Machine-learning estimates, not calculations

CaAg(010)/Mg(10-10) / ML-predicted r2SCAN+rVV10 / interfacial work of separation: 1.15 J m⁻²
Cmcm ZrGe2(001) on Ibam V6Si5(110) / ML-predicted r2SCAN+rVV10 / interfacial work of separation: 2.72 J m⁻²
Sb2Te(0001)/A15 W(111) / ML-predicted r2SCAN+rVV10 / interfacial work of separation: 3.01 J m⁻²
MgB2(10-11)/LuNiSb(110) / ML-predicted r2SCAN+rVV10 (remark: this method failed a lab check: work of separation) / interfacial work of separation: 1.94 J m⁻²
Al(110)/Mo5Si3(110) / ML-predicted r2SCAN+rVV10 / interfacial work of separation: 3.25 J m⁻²
Pt3Sn(111) on TiSi2(111) (C54 structure) / ML-predicted r2SCAN+rVV10 (remark: this method has passed no lab check, and failed one on pairs that react) / interfacial work of separation: 3.03 J m⁻²
Pn-3m Cu2O(111) on R-3m NiCl2(0001) / ML-predicted r2SCAN+rVV10 / interfacial work of separation: 0.31 J m⁻²
R-3c LaAlO3(10-14) on Pnma GdGaO3(001) / ML-predicted r2SCAN+rVV10 / interfacial work of separation: 3.68 J m⁻²
Sb(0001)/AlP(110) / ML-predicted r2SCAN+rVV10 (remark: this method failed a lab check: work of separation) / interfacial work of separation: 0.4 J m⁻²
Si3Ge(112) [diamond structure (110)]/Bi2Al4O9(100) / ML-predicted r2SCAN+rVV10 / interfacial work of separation: 1.03 J m⁻²
P-3m1 CaZn2P2(0001) on Pnnm RuP2(010) / ML-predicted r2SCAN+rVV10 / interfacial work of separation: 1.01 J m⁻²
ZrGe(110)/ThSe(100) / ML-predicted r2SCAN+rVV10 / interfacial work of separation: 1.56 J m⁻²
R-3m Bi2Te2Se(0001) on P-3m1 MgCl2(0001) / ML-predicted r2SCAN+rVV10 / interfacial work of separation: 0.17 J m⁻²
TlInS2(0001)/BiOCl(001) / ML-predicted r2SCAN+rVV10 / interfacial work of separation: 0.22 J m⁻²
ZrRh3(110)/V3B2(100) / ML-predicted r2SCAN+rVV10 / interfacial work of separation: 5.79 J m⁻²
TaB(001)/LaGa2(10-11) / ML-predicted r2SCAN+rVV10 / interfacial work of separation: 2.77 J m⁻²